Estimates for ideal, clean interfaces

crystal, functional, separation work [J m-2]
SrHCl(001)/LiCoO2(10-14) interface, ML-r2SCAN+rVV10, 0.4